Values estimated by a neural network for possibly hypothetical materials (not first-principles results).

## strontium yttrium zinc sulfide (SrY2ZnS5) [I4/mcm]
ML-r2SCAN meta-GGA results
vibrational free energy (100 K): 29.3 meV/atom